Neural-network predictions for real and hypothetical materials

- SrₓPb₁₋ₓHfO₃ (x = 0.5)/KTaₓSb₁₋ₓO₃ (x = 0.75) heterojunction, strained to BaTiO₃ (001): an ML model of a dielectric-dependent hybrid with spin–orbit coupling (remark: this method failed a lab check) electron barrier from the first layer into the second -1.1 eV
- Sc₄VC₄(001) surface (I4/m, tetragonal): an ML model of the study of adsorption in HSE06+D4 (starting from r2SCAN+rVV10's structures) adsorption energy of O by HSE06+D4 -2.6 eV
- I4/mcm Mo5Si3(100) on Pnma YScO3(110): ML-r2SCAN+rVV10 with HSE06 band edges (remark: this method failed a lab check) electron barrier 2.5 eV
- PdIn on Ga2AsSb(001): ML-r2SCAN with HSE06 band edges (remark: this method failed a lab check) electron barrier 0.2 eV
- a-Sr₀.₇Nb₀.₃O₁.₄₅/GaAs: ML-r2SCAN with hybrid band edges (remark: a learned potential made the glass; this method failed a lab check) electron barrier 1.6 eV
- Fe3SnB (R-3m), (0001) surface: ML-r2SCAN work function 4.7 eV
- a-Se-Si-Sb (33 at.% Si and 5 at.% Sb, balance Se): ML-r2SCAN+D3 (remark: a learned potential made the glass) formation energy -0.3 eV/atom
- Ta₂O₅ (100) with a Nb (110) overlayer: ML-r2SCAN+rVV10 with HSE06 band edges electron barrier 0.8 eV
- LiTcMg2N4 (Imma), neutral N vacancy, N-rich: ML-PBEsol formation energy 1.5 eV
- CaH₃IO₆(101̄1) surface (R3, rhombohedral): ML-r2SCAN surface energy 0.4 J/m2
- CaAgIrF₆ (P3̄1c, trigonal): ML-HSE06 predicted band gap 3.9 eV
- Hg₅SbTe₅ (C2/m, monoclinic), point defect V_Te⁰, Te-rich growth conditions: ML-r2SCAN+rVV10 formation energy 0.8 eV
- Cs3MnO4 (P-3m1): ML-r2SCAN+U hole mass 9 m_e
- In₀.₂₅Ga₀.₇₅As₀.₁₈₇₅Sb₀.₈₁₂₅/InAs₁₋ₓSbₓ (x = 0.1875) heterojunction, strained to GaSb (001): ML-HSE06 with spin–orbit coupling (remark: this method failed a lab check) hole barrier from the first layer into the second 0.3 eV
- InPtZn(112) surface (Cmcm, orthorhombic): ML-r2SCAN work function 4.4 eV
- NiSi (001) on a Cu₂GeSe₃ (010) substrate: ML-r2SCAN+rVV10 with HSE06 band edges (remark: this method failed a lab check) electron barrier 0.0 eV
- amorphous lanthanum tantalum silicon oxide (La₀.₄₃Ta₀.₄₂Si₀.₁₅O₁.₉₉₅): ML-r2SCAN (remark: a learned potential made the glass) formation energy -3.3 eV/atom
- HfCu₆NiRh (P4̄2m, tetragonal): ML-r2SCAN plasma frequency 3.8 eV
- Ti3Ir on β-Ga2O3(100): ML-r2SCAN with HSE06 band edges (remark: this method failed a lab check) electron barrier 0.1 eV
- a-Ge₃Sb₄S₃: ML-r2SCAN with HSE06's shift (remark: a learned potential made the glass; this method failed a lab check) predicted Tauc gap 0.4 eV
- P6/mmm LaGa2(10-11) on Pnnm InS(010), fit 3: ML-r2SCAN+rVV10 with HSE06 band edges (remark: this method failed a lab check) electron barrier 0.7 eV
- crystalline Mn3Pt on amorphous Al2O3 with 7 O/nm² between them: ML-r2SCAN (remark: a learned potential made the glass) unrelaxed work of separation 1.9 J/m²
- ordered HgAs₁.₅P₀.₅ (P2₁2₁2₁, orthorhombic): ML-HSEsol (remark: without LO-TO splitting) highest zone-center phonon 405 cm-1
- amorphous Ge15Sb15Te70: ML-r2SCAN+rVV10 (remark: a learned potential made the glass) formation energy 0.1 eV/atom